Surrogate-model predictions

ML-predicted HSE06 predicts that Ge on Zr's site next to Ta on Hf's site in HfZrO4 in Pc (an ordered alloy) has an association energy for neutral pair from neutral constituents (energy cost of separating the pair) of 0.49 eV.

ML-HSE06 gives Si on Sn's site next to Sr on Sn's site in rutile SnO2 in P42/mnm an association energy for (Si$_{Sn}$-Sr$_{Sn}$)$^{•}$ formed from Si$_{Sn}^{•}$ + Sr$_{Sn}^{×}$ (energy cost of separating the pair) of 1.33 eV.

ML-estimated r2SCAN predicts that vanadium interstitial migration in InGaZnO$_{4}$ in #10 (ordered crystalline, +3 charge state) has a migration barrier of 1.18 eV.

ML-estimated HSE06 predicts that the lithium–hydrogen complex (Li$_{La}$–H$_{i}$) in rhombohedral LaAlO$_{3}$ has an association energy for (Li$_{La}$-H$_{i}$)$^{••}$ formed from Li$_{La}^{•}$ + H$_{i}^{•}$ (energy cost of separating the pair) of 0.87 eV.

ML-predicted HSE06 predicts that tungsten interstitial migration in BeO in #186 (wurtzite, neutral) has a migration barrier of 1.99 eV.

ML-predicted HSE06 predicts that palladium interstitial migration in HfO$_{2}$ in #29 (polar orthorhombic, +3 charge state) has a migration barrier of 2.69 eV.

ML-HSE06 gives the manganese–gallium complex (Mn$_{Ga}$–Ga$_{i}$) in beta-Ga$_{2}$O$_{3}$ (remark: shallow levels aren't counted) a transition level (4+/3+) above E$_{v}$ of 0.38 eV.

surrogate HSE06 gives the carbon–scandium complex (C$_{O}$–Sc$_{Y}$) in cubic Y$_{2}$O$_{3}$ in #206 an association energy for (C$_{O}$-Sc$_{Y}$)$^{••••}$ formed from C$_{O}^{••••}$ + Sc$_{Y}^{×}$ (energy cost of separating the pair) of 0.87 eV.

ML-HSE06 predicts that the arsenic–oxygen complex (As$_{O}$–O$_{i}$) in alpha-quartz SiO$_{2}$ (remark: shallow levels aren't counted) has a donor level (+/0) above E$_{v}$ of 3.32 eV.

ML-predicted HSE06 predicts that a substitutional B impurity at the Zn site paired with an O interstitial defect in cubic ZnSe has an association energy for (B$_{Zn}$-O$_{i}$)′ formed from B$_{Zn}$′ + O$_{i}^{×}$ (energy cost of separating the pair) of 0.5 eV.

surrogate r2SCAN predicts that tungsten interstitial migration in Y$_{3}$Al$_{5}$O$_{12}$ in #230 (garnet, +1 charge state) has a migration barrier of 1.19 eV.

surrogate r2SCAN gives iron interstitial migration in Sc$_{2}$O$_{3}$ in #206 (bixbyite, +2 charge state) a migration barrier of 1.43 eV.